Predictions of a model fitted to DFT for materials that may not exist (not simulated directly)

Within ML-r2SCAN+rVV10 with HSE06 band edges, a Nb2B3(010) [Cmcm]/Ca4Al6O13(100) [I-43m] stack (remark: this method failed a lab check) is found to have a Schottky barrier Φn of 0.9 eV. a ScAl3(110) [Pm-3m]/Ca4Sb2O(001) [I4/mmm] stack was studied in ML-r2SCAN+rVV10 with HSE06 band edges (remark: this method failed a lab check), where its Schottky barrier Φn equals 0.4 eV. a Mo2B(001) [I4/mcm]/AlN(11-20) [P6_3mc] stack was studied in ML-r2SCAN+rVV10 with HSE06 band edges (remark: this method failed a lab check), where its Schottky barrier Φn equals 2.4 eV. Within ML-r2SCAN+rVV10 with HSE06 band edges, Fm-3m Ag(100) on Pnma Sb2S3(101) (remark: this method failed a lab check) is found to have a Schottky barrier Φn of 0.5 eV. an Au(111) [Fm-3m]/Pr2O2Te(103) [I4/mmm] stack was studied in ML-r2SCAN+rVV10 with HSE06 band edges (remark: this method failed a lab check; 4f levels left out), where its Schottky barrier Φn equals 1.6 eV. a PrCd(100) [Pm-3m]/SiC(110) [F-43m] stack, coincidence cell 2 was studied in ML-r2SCAN+rVV10 with HSE06 band edges (remark: this method failed a lab check; 4f levels left out), where its Schottky barrier Φn equals 0.7 eV. a W(100) [Im-3m]/B6P(0001) [R-3m] stack, coincidence cell 3 was studied in ML-r2SCAN+rVV10 with HSE06 band edges (remark: this method failed a lab check), where its Schottky barrier Φn equals 1.2 eV. an Ag(110) [Fm-3m]/Li2S(110) [Fm-3m] stack, coincidence cell 3 was studied in ML-r2SCAN+rVV10 with HSE06 band edges (remark: this method failed a lab check), where its Schottky barrier Φn equals 1.7 eV. a Ti3Al(0001) [P6_3/mmc]/GaN(10-10) [P6_3mc] stack was studied in ML-r2SCAN+rVV10 with HSE06 band edges (remark: this method failed a lab check), where its Schottky barrier Φn equals 0.8 eV. a TiH2(112) [I4/mmm]/MgS(100) [Fm-3m] stack was studied in ML-r2SCAN+rVV10 with HSE06 band edges (remark: this method failed a lab check), where its Schottky barrier Φn equals 0.9 eV. Within ML-r2SCAN+rVV10 with HSE06 band edges, a SiTe2(0001) [P-3m1]/CaMg2Bi2(0001) [P-3m1] stack (remark: this method failed a lab check) is found to have a Schottky barrier Φn of 1.2 eV. Within ML-r2SCAN+rVV10 with HSE06 band edges, P63/mcm Ta5N6(10-10) on Pbcn AlTaO4(010) (remark: this method failed a lab check) is found to have a Schottky barrier Φn of 0.5 eV. a ScS(100) [Fm-3m]/C(110) [Fd-3m] stack, coincidence cell 2 was studied in ML-r2SCAN+rVV10 with HSE06 band edges (remark: this method failed a lab check), where its Schottky barrier Φn equals 4.2 eV. Within ML-r2SCAN+rVV10 with HSE06 band edges, a NbN(10-10) [P-6m2]/AlP(110) [F-43m] stack (remark: this method failed a lab check) is found to have a Schottky barrier Φn of 0.7 eV. Fm-3m Ni(110) on Fd-3m ZnGa2O4(100) was studied in ML-r2SCAN+rVV10 with HSE06 band edges (remark: this method failed a lab check), where its Schottky barrier Φn equals 1.0 eV. a NiAl(110) [Pm-3m]/Sr3SiO(100) [Pnma] stack was studied in ML-r2SCAN+rVV10 with HSE06 band edges (remark: this method failed a lab check), where its Schottky barrier Φn equals 0.8 eV. a FeB(110) [Pnma]/CaSnF6(01-12) [R-3] stack was studied in ML-r2SCAN+rVV10 with HSE06 band edges (remark: this method failed a lab check), where its Schottky barrier Φn equals 1.5 eV. a WSi2(101) [I4/mmm]/Ag3PS4(100) [Pmn2_1] stack, coincidence cell 2 was studied in ML-r2SCAN+rVV10 with HSE06 band edges (remark: this method failed a lab check), where its Schottky barrier Φn equals 0.9 eV. a HoTe(100) [Fm-3m]/Zr2N2S(0001) [P6_3/mmc] stack was studied in ML-r2SCAN+rVV10 with HSE06 band edges (remark: this method failed a lab check; 4f levels left out), where its Schottky barrier Φn equals -0.2 eV. P6/mmm TaB2(10-12) on R-3m Ba2NF(0001) was studied in ML-r2SCAN+rVV10 with HSE06 band edges (remark: this method failed a lab check), where its Schottky barrier Φn equals 1.2 eV. Within ML-r2SCAN+rVV10 with HSE06 band edges, a ScPd3(110) [Pm-3m]/Bi2Al4O9(100) [Pbam] stack (remark: this method failed a lab check) is found to have a Schottky barrier Φn of 1.0 eV. Pm-3m BaNbO3(100) on Pn-3m SiC2N4(100) was studied in ML-r2SCAN+rVV10 with HSE06 band edges (remark: this method failed a lab check), where its Schottky barrier Φn equals 2.4 eV. Within ML-r2SCAN+rVV10 with HSE06 band edges, a Ta(110) [Im-3m]/CaSnO3(001) [Pnma] stack (remark: this method failed a lab check) is found to have a Schottky barrier Φn of 0.1 eV. a Pd2Ge(10-10) [P-62m]/AgCoO2(0001) [P6_3/mmc] stack was studied in ML-r2SCAN+rVV10 with HSE06 band edges (remark: this method failed a lab check), where its Schottky barrier Φn equals 1.6 eV. Within ML-r2SCAN+rVV10 with HSE06 band edges, a Ho(10-10) [P6_3/mmc]/AlSb(110) [F-43m] stack (remark: this method failed a lab check; 4f levels left out) is found to have a Schottky barrier Φn of 0.8 eV. Within ML-r2SCAN+rVV10 with HSE06 band edges, I41/amd Sn(100) on Fm-3m MgO(100) (remark: this method failed a lab check) is found to have a Schottky barrier Φn of 4.1 eV. a Nb(110) [Im-3m]/ZnSnP2(110) [I-42d] stack was studied in ML-r2SCAN+rVV10 with HSE06 band edges (remark: this method failed a lab check), where its Schottky barrier Φn equals 0.7 eV. a Sb(0001) [R-3m]/GdNbO4(010) [C2/c] stack was studied in ML-r2SCAN+rVV10 with HSE06 band edges (remark: this method failed a lab check; 4f levels left out), where its Schottky barrier Φn equals 1.2 eV. Within ML-r2SCAN+rVV10 with HSE06 band edges, Fm-3m Pt(100) on Fm-3m SrCl2(111) (remark: this method failed a lab check) is found to have a Schottky barrier Φn of 3.4 eV. Within ML-r2SCAN+rVV10 with HSE06 band edges, a CoSn2(110) [I4/mcm]/SiO2(101) [P4_32_12] stack, coincidence cell 2 (remark: this method failed a lab check) is found to have a Schottky barrier Φn of 3.4 eV. a PdTe2(0001) [P-3m1]/KInTe2(100) [I4/mcm] stack was studied in ML-r2SCAN+rVV10 with HSE06 band edges (remark: this method failed a lab check), where its Schottky barrier Φn equals 0.4 eV. Fd-3m LaMg2(100) on Fm-3m LiI(100) was studied in ML-r2SCAN+rVV10 with HSE06 band edges (remark: this method failed a lab check), where its Schottky barrier Φn equals 1.7 eV.